To the reader: each result here is what a machine-learned model estimates the named functional would give, not a calculation or measurement. Some random noise has been added.

This section concerns Mg at a site normally held by Si placed at the amorphous Al2Ti2O7-on-Si(001) interface (remark: an idealized interface; a learned potential made the glass), whose segregation energy in ML-r2SCAN is -2.7 eV.
Using ML-r2SCAN, we find that the interfacial segregation energy (energy at the preferred interface site, taking the semiconductor interior as zero) for the HfC (rock salt)/SiGe(001) interface with one vanadium atom in an interstitial position (remark: an idealized interface) is -2.4 eV.
In the case of the defect in silicon made by adding one vanadium atom in an interstitial position to a vacancy decorated with three B on adjacent substitutional sites (remark: all defects neutral), the incremental interstitial binding energy from ML-HSE06 is 3.7 eV.
What does ML-r2SCAN give for the interfacial dopant segregation energy of one Hf atom in an interstitial position where Er3Si5 meets Ge(001) (remark: an idealized interface)? -2.55 eV.
With exchange and correlation described by ML-HSE06, the neutral-pair binding energy (positive when the pair is more stable than its separate neutral parts) for a pair of adjacent defects in HfSiO4 comprising C at a site normally held by Si and a single B interstitial is about 3.73 eV.
We report the ML-r2SCAN segregation energy (best interface site versus semiconductor bulk, negative values favour pile-up) for the Pd_i defect at the Zr3Au/Si(110) interface (remark: an idealized interface) as -2.4 eV.
For the Cu_i defect adjacent to the Cl_P substitutional defect in zinc-blende GaP, the neutral-pair binding energy at the ML-HSE06 level of theory is about 0.06 eV.
Question: For silicon containing the As_Si substitutional defect and one Zr atom in an interstitial position as nearest neighbours, what is the neutral-state binding energy in ML-HSE06? Answer: 0.6 eV.
This section concerns Cr(110) bonded to bixbyite-type Y2O3(110) with H at 7.6 atoms per nm² in between (remark: not checked against measurements), whose relaxed work of separation (impurity left on the energetically preferred surface) in ML-r2SCAN is about 1.0 J/m².
Going by ML-HSE06, the defect-pair binding energy for the nearest-neighbour pair of La substituting for Si and one Pt atom in an interstitial position in Si (remark: all defects neutral) should be 2.7 eV.
For the relaxed work of separation (impurity left on the energetically preferred surface) of Sn(100) on Ti-ended Mn5Si3-type Ti5Si3(0001) with an amount of F equivalent to 1.19 ML between them (remark: not checked against measurements), ML-r2SCAN yields about 0.1 J/m².
This section concerns a complex of the vanadium interstitial and a vacant lattice site at nearest-neighbour separation in germanium, whose binding energy (drop in energy from two distant neutral defects to one neutral pair) in ML-HSE06 is 3.1 eV.
